Q: What does ML-r2SCAN+rVV10 give for a-Sn0.65Al0.26Zn0.09O1.78 (remark: a learned potential made the glass)?
A: The density ρ is 5.9 g/cm3.

Q: What does ML-PBE0 give for an Al_{Ga} center in gallium(III) sulfide (No. 12) (remark: further charges may be stable)?
A: The (0/−) acceptor level above the valence band is 2.6 eV.

Task: estimate the ML-r2SCAN+rVV10 result for sodium selenide (110) covered by aluminum (100), lattice match 3 (remark: this method failed a lab check).
Answer: work of interfacial separation 0.5 J/m²

Task: estimate the ML-DFT-r2SCAN result for a (011) slab of zinc molybdenum oxide Zn3MoO6 (No. 3).
Answer: surface energy 0.8 J/m²

Task: estimate the ML-r2SCAN+rVV10 result for C3H2Cl3N3 (P21/c) (remark: without LO-TO splitting).
Answer: highest phonon wavenumber at q = 0 (without LO–TO splitting) 3112 cm-1

Task: estimate the ML-DFT-r2SCAN result for the Ca-Zr-Rh compound CaZrRh (No. 129).
Answer: Drude plasma frequency 3.1 eV

Q: What does ML-r2SCAN+rVV10 with HSE06 band edges give for Pm-3m RuAl(110) on I-42m Cu2WS4(001) (remark: this method failed a lab check)?
A: The Φ_Bn is 0.7 eV.

Task: estimate the ML-r2SCAN with HSE06 band edges result for MgEr/InGaP2 (001) (remark: this method failed a lab check; 4f levels left out).
Answer: Φ_Bn 0.5 eV

Task: estimate the ML-DFT-r2SCAN result for a (0001) slab of zirconium selenide Zr5Se8 (No. 166).
Answer: work function Φ 3.6 eV

Q: What does an ML model of the study of a defect (r2SCAN+rVV10, against HSE06's band edges) give for an I_{Se} center in molybdenum sulfide selenide (No. 164) (remark: further charges may be stable)?
A: The defect formation energy at mid-gap under the most favorable growth conditions is 1.8 eV.

Q: What does ML-DFT-r2SCAN give for the (100) surface of Sc2Ti2N3 (C2/m)?
A: The work function Φ is 4.5 eV.

Task: estimate the ML-DFT-r2SCAN result for Nb5Zn2Cu4Ge2B3 (No. 12).
Answer: shear elastic modulus 108 GPa